Machine-learning estimates, not calculations

hexagonal HfB2(0001)/PbFCl-type CaHBr(001); estimated r2SCAN+rVV10 (remark: this method failed a lab check: work of separation); work of interfacial separation 0.43 J/m^2
tetragonal HgI2(001)/rhombohedral ScAlCO(01-12); estimated r2SCAN+rVV10; work of interfacial separation 0.46 J/m^2
hexagonal Co(0001)/trigonal Hf2N2S(01-11); estimated r2SCAN+rVV10 (remark: this method failed a lab check: work of separation); work of interfacial separation 2.13 J/m^2
Al(001) on Ca-ended CaTiO3(010) (orthorhombic perovskite structure); estimated r2SCAN+rVV10 (remark: this method failed a lab check: a work of adhesion's change between two substrates); work of separation (WoS) 1.07 J/m^2
hexagonal MoN(11-20)/aragonite-type NdBO3(011); estimated r2SCAN+rVV10 (remark: this method failed a lab check: work of separation); work of interfacial separation 1.95 J/m^2
tetragonal YB4(110)/orthorhombic BaPd(010); estimated r2SCAN+rVV10; work of interfacial separation 1.91 J/m^2
Fdd2 Sr3As4(110) on F-43m InAs(100); estimated r2SCAN+rVV10; work of interfacial separation 1.28 J/m^2
F-43m NbRuSb(110) on P63mc AlN(11-20); estimated r2SCAN+rVV10; work of interfacial separation 2.01 J/m^2
tetragonal NbP(101)/cubic CeO2(111); estimated r2SCAN+rVV10 (remark: this method failed a lab check: work of separation); work of interfacial separation 1.88 J/m^2
R32 Ni3S2(10-11) on P6/mmm HfB2(0001); estimated r2SCAN+rVV10; work of interfacial separation 3.93 J/m^2
Pn-3m SiC2N4(100) on P2/c ZnWO4(010); estimated r2SCAN+rVV10; work of interfacial separation 0.82 J/m^2
Sr(001)–ZrN(001) interface; estimated r2SCAN+rVV10 (remark: this method has passed no lab check, and failed one on pairs that react); work of separation (WoS) 0.93 J/m^2
bcc V(100)/trigonal CaMg2As2(10-11); estimated r2SCAN+rVV10 (remark: this method failed a lab check: work of separation); work of interfacial separation 1.63 J/m^2
Pm-3m LaB6(111) on Pm-3m TmTl(110); estimated r2SCAN+rVV10; work of interfacial separation 1.91 J/m^2
C15 HfMo2(111)/B2 YAg(111); estimated r2SCAN+rVV10; work of interfacial separation 3.97 J/m^2
P63/mcm Ta5N6(0001) on Fm-3m HfB12(111); estimated r2SCAN+rVV10; work of interfacial separation 4.24 J/m^2
cubic GaAs(110)/orthorhombic PdSe2(001); estimated r2SCAN+rVV10; work of interfacial separation 0.38 J/m^2
cubic LaZn(110)/orthorhombic Cr3C2(001); estimated r2SCAN+rVV10; work of interfacial separation 3.25 J/m^2
rhombohedral ZrCl2(0001)/SnSe(111) (Cmcm); estimated r2SCAN+rVV10; work of interfacial separation 0.21 J/m^2
P63/mmc Ru(0001) on I4/mcm Ta2B(001); estimated r2SCAN+rVV10; work of interfacial separation 5.73 J/m^2
rhombohedral Ti2O3(11-20)/cubic LaTe(100); estimated r2SCAN+rVV10; work of interfacial separation 1.35 J/m^2
cubic V3Si(110)/rhombohedral KLaTe2(10-14); estimated r2SCAN+rVV10 (remark: this method failed a lab check: work of separation); work of interfacial separation 1.34 J/m^2
orthorhombic V6Si5(110)/rock-salt NaI(100); estimated r2SCAN+rVV10 (remark: this method failed a lab check: work of separation); work of interfacial separation 0.37 J/m^2
Pm-3m SrTl(100) on Pm-3m LiTl(110); estimated r2SCAN+rVV10; work of interfacial separation 1.17 J/m^2
trigonal BaMg2As2(0001)/InSe(0001) (P-6m2); estimated r2SCAN+rVV10; work of interfacial separation 0.32 J/m^2
cubic BaMoO3(100)/β-PbF2(110); estimated r2SCAN+rVV10 (remark: this method failed a lab check: work of separation); work of interfacial separation 1.3 J/m^2
fcc Al(110)/chalcopyrite CuInTe2(001); estimated r2SCAN+rVV10 (remark: this method failed a lab check: work of separation); work of interfacial separation 0.96 J/m^2
cubic Co2MnSi(110)/tetragonal WSi2(110); estimated r2SCAN+rVV10; work of interfacial separation 4.11 J/m^2
Pm-3m FeNi3(110) on C2/m BiSe2(100); estimated r2SCAN+rVV10 (remark: this method failed a lab check: work of separation); work of interfacial separation 2.71 J/m^2
tetragonal HfH2(101)/orthorhombic Cr3C2(100); estimated r2SCAN+rVV10; work of interfacial separation 3.43 J/m^2
cubic ZrC(100)/pyrite-type PtAs2(110); estimated r2SCAN+rVV10 (remark: this method failed a lab check: work of separation); work of interfacial separation 1.78 J/m^2
Ca(111)–ZrC(001) interface; estimated r2SCAN+rVV10 (remark: this method has passed no lab check, and failed one on pairs that react); work of separation (WoS) 1.69 J/m^2